Surrogate-model predictions

When the O_i defect with Sc at a site normally held by Si as its nearest neighbour in β-Si3N4 (P63/m) is calculated with ML-predicted HSE06, the binding energy (positive if they attract) (Sc_Si(-1) + O_i(0) → Sc_Si–O_i(-1)) is 0.77 eV.
When the Nb_Hf-F_i complex in monoclinic HfO2 is calculated with estimated HSE06, the complex binding energy with E_F at the host's own trapped hole's level is -0.43 eV.
When the Cd_Ge-P_Ge pair in germanium is calculated with surrogate HSE06, the complex binding energy with E_F at mid-gap is 1 eV.
When O at a site normally held by Si immediately neighbouring Li at a site normally held by Si in 4H-SiC is calculated with ML-predicted HSE06, the binding energy in the neutral charge state is 2.96 eV.